Task: estimate the ML model of a dielectric-dependent hybrid + spin-orbit coupling result for PbHfO3/PbTiO3 on PbHfO3(001) (remark: this method failed a lab check).
Answer: VBM of PbHfO3 relative to PbTiO3 -0.2 eV

Q: What does an ML model of a dielectric-dependent hybrid + spin-orbit coupling give for a β-Al1.25In0.25Ga0.5O3/β-Al1.5In0.25Ga0.25O3 heterostructure, (010) orientation, at the in-plane lattice constant of β-In0.25Ga1.75O3 (remark: this method failed a lab check)?
A: The VBM of β-Al1.25In0.25Ga0.5O3 relative to β-Al1.5In0.25Ga0.25O3 is 0.1 eV.

Task: estimate the ML model of a dielectric-dependent hybrid + spin-orbit coupling result for a SrGeO3/KTa0.25Nb0.75O3 heterostructure, (001) orientation, at the in-plane lattice constant of Ba0.5Pb0.5Zr0.5Ge0.5O3 (remark: this method failed a lab check).
Answer: VBM of SrGeO3 relative to KTa0.25Nb0.75O3 0.2 eV

Task: estimate the ML model of a dielectric-dependent hybrid + spin-orbit coupling result for a BaSn0.5Ge0.5O3/BaTi0.75Ge0.25O3 heterostructure, (001) orientation, at the in-plane lattice constant of Ca0.5Pb0.5HfO3 (remark: this method failed a lab check).
Answer: VBM of BaSn0.5Ge0.5O3 relative to BaTi0.75Ge0.25O3 -0.3 eV